Properties predicted by machine learning for materials that may not exist (not first-principles results).

Task: estimate the ML-r²SCAN with HSE06's shift result for amorphous La54Pt46 oxide (remark: a learned potential made the glass; this method failed a lab check).
Answer: predicted Tauc gap 3.8 eV

Task: estimate the ML-r²SCAN with HSE06's shift result for amorphous Ge23Sb15Te29Se33 (remark: a learned potential made the glass; this method failed a lab check).
Answer: predicted Tauc gap 0.9 eV

Q: What does ML-r²SCAN with HSE06's shift give for amorphous Zr69Y31 oxynitride with 36% N (remark: a learned potential made the glass; this method failed a lab check)?
A: The predicted Tauc gap is 3.3 eV.

Q: What does ML-r²SCAN with HSE06's shift give for amorphous Al77Ga23 oxynitride with 48% N (remark: a learned potential made the glass; this method failed a lab check)?
A: The predicted Tauc gap is 3.7 eV.

Q: What does ML-r²SCAN with HSE06's shift give for amorphous Cu14Si12Te56S18 (remark: a learned potential made the glass; this method failed a lab check)?
A: The predicted Tauc gap is 0.7 eV.

Task: estimate the ML-r²SCAN with HSE06's shift result for amorphous Hf18In7Ge75 (remark: a learned potential made the glass; this method failed a lab check).
Answer: predicted Tauc gap 1.1 eV

Task: estimate the ML-r²SCAN with HSE06's shift result for amorphous 98SiO2·2SrO (remark: a learned potential made the glass; this method failed a lab check).
Answer: predicted Tauc gap 7.7 eV

Task: estimate the ML-r²SCAN with HSE06's shift result for amorphous 55.4GeO2-35.9TiO2-8.7Nb2O5 (mol%) (remark: a learned potential made the glass; this method failed a lab check).
Answer: predicted Tauc gap 4.5 eV

Task: estimate the ML-r²SCAN with HSE06's shift result for amorphous Si68Y18Na14 oxide (remark: a learned potential made the glass; this method failed a lab check).
Answer: predicted Tauc gap 6.5 eV

Task: estimate the ML-r²SCAN with HSE06's shift result for amorphous Ta54Ga37Bi9 oxide (remark: a learned potential made the glass; this method failed a lab check).
Answer: predicted Tauc gap 4.6 eV

Q: What does ML-r²SCAN with HSE06's shift give for amorphous Si49Mg34B17 oxide (remark: a learned potential made the glass; this method failed a lab check)?
A: The predicted Tauc gap is 6.4 eV.

Task: estimate the ML-r²SCAN with HSE06's shift result for amorphous Al0.43Y0.33Si0.24O1.345N0.183 (remark: a learned potential made the glass; this method failed a lab check).
Answer: predicted Tauc gap 5.2 eV

Task: estimate the ML-r²SCAN with HSE06's shift result for amorphous 55Ta2O5-45GeO2 (mol%) (remark: a learned potential made the glass; this method failed a lab check).
Answer: predicted Tauc gap 4.9 eV

Q: What does ML-r²SCAN with HSE06's shift give for amorphous 58B2O3-42Ta2O5 (mol%) (remark: a learned potential made the glass; this method failed a lab check)?
A: The predicted Tauc gap is 5.0 eV.

Q: What does ML-r²SCAN with HSE06's shift give for amorphous 58TeO2·42SiO2 (remark: a learned potential made the glass; this method failed a lab check)?
A: The predicted Tauc gap is 3.7 eV.

Q: What does ML-r²SCAN with HSE06's shift give for amorphous 80.9HfO2-12.4B2O3-6.7ZnO (mol%) (remark: a learned potential made the glass; this method failed a lab check)?
A: The predicted Tauc gap is 5.6 eV.

Task: estimate the ML-r²SCAN with HSE06's shift result for amorphous 73.6SnO2-14.9Al2O3-6.9ZrO2-4.6ZnO (mol%) (remark: a learned potential made the glass; this method failed a lab check).
Answer: predicted Tauc gap 2.9 eV

Task: estimate the ML-r²SCAN with HSE06's shift result for amorphous In60Te14Se26 (remark: a learned potential made the glass; this method failed a lab check).
Answer: predicted Tauc gap 0.4 eV

Task: estimate the ML-r²SCAN with HSE06's shift result for amorphous Ge19Sb27Se54 (remark: a learned potential made the glass; this method failed a lab check).
Answer: predicted Tauc gap 1.1 eV

Q: What does ML-r²SCAN with HSE06's shift give for amorphous Sb35Ge52Te13 (remark: a learned potential made the glass; this method failed a lab check)?
A: The predicted Tauc gap is 0.3 eV.

Q: What does ML-r²SCAN with HSE06's shift give for amorphous 85.7ZnO-14.3B2O3 (mol%) (remark: a learned potential made the glass; this method failed a lab check)?
A: The predicted Tauc gap is 3.0 eV.

Task: estimate the ML-r²SCAN with HSE06's shift result for amorphous Ge9Te43Se48 (remark: a learned potential made the glass; this method failed a lab check).
Answer: predicted Tauc gap 0.9 eV

Q: What does ML-r²SCAN with HSE06's shift give for amorphous Hf28Pb27Ti27Al18 oxide (remark: a learned potential made the glass; this method failed a lab check)?
A: The predicted Tauc gap is 3.8 eV.

Q: What does ML-r²SCAN with HSE06's shift give for amorphous 71Bi2O3·20La2O3·9B2O3 (remark: a learned potential made the glass; this method failed a lab check)?
A: The predicted Tauc gap is 3.1 eV.